| Formula | Symmetry | System | Functional | Remark | Result |
|---|---|---|---|---|---|
| Sr3ZnAl | C2/m | - | ML-r2SCAN+rVV10 | - | predicted band gap 0.00 eV |
| orthorhombic MgSn₂O₃ | Pnma, #62 | lithium atom occupying a magnesium lattice site (Li_Mg), growth conditions most conducive to defect formation | ML-r2SCAN with HSE06 band edges | further charges may be stable | formation energy with Fermi level in mid gap -0.04 eV |
| hexagonal RbPbSb | P6₃mc, #186 | neutral lead vacancy (V_Pb), in the lead-rich limit | ML-DFT (r2SCAN) | - | formation energy 1.30 eV |
| amorphous Sn46Ge42Sb7In5 oxide | - | - | ML-r2SCAN+rVV10 | a learned potential made the glass | density 5.57 g/cm³ |
| amorphous Si78Al15Y7 oxide | - | - | ML-DFT (r2SCAN) | a learned potential made the glass | formation energy -2.99 eV/atom |
| monoclinic Mg₂SiP₂N₂ | C2, #5 | carriers: electrons | ML-HSE06 with spin-orbit coupling where it matters, over all directions | - | mean electron effective mass 0.41 electron masses |
| tetragonal Sr₂OsWO₈ | I4̄, #82 | neutral oxygen vacancy (V_O), in the oxygen-rich limit | ML-DFT (r2SCAN) | - | formation energy 3.30 eV |
| orthorhombic Sr₄Mn₃O₈Br₂ | Pbam, #55 | - | ML-r2SCAN+U | without LO-TO splitting | highest zone-center phonon frequency 688 cm⁻¹ |
| interface of GaAs₀.₁₈₇₅Sb₀.₈₁₂₅ with Al₀.₃₁₂₅Ga₀.₆₈₇₅Sb, strained to GaAs (110) | - | - | ML-HSE06 + SOC | this method failed a lab check | electron barrier from the first layer into the second -0.03 eV |
| monoclinic CaAs₂Se₄ | C2/c, #15 | - | ML-DFT (r2SCAN) | - | mean electron effective mass 0.45 electron masses |
| orthorhombic SnZnAl₂ | Pmma, #51 | (102)-oriented surface | ML-DFT (r2SCAN) | - | work function 4.16 eV |
| W | Im-3m | dilute O solute | ML-DFT (r2SCAN) | - | heat of solution from its element 1.21 eV |
| rhombohedral Gd₃Pd₄ | R3̄, #148 | - | ML-DFT (r2SCAN) | - | formation energy -0.86 eV per atom |
| Hf₂Au on an AlGaN₂ (0001̄) substrate | - | - | ML-r2SCAN with HSE06 band edges | this method failed a lab check | electron barrier 1.30 eV |
| TiAl on a 4H-SiC (0001̄) substrate | - | - | ML-DFT (r2SCAN) | - | interface energy 0.72 J/m² |
| CaHf0.25Ti0.75O3/AgSbO3 on SrTiO3(001) | - | - | an ML model of a dielectric-dependent hybrid + SOC | this method failed a lab check | hole barrier from the first layer into the second -0.71 eV |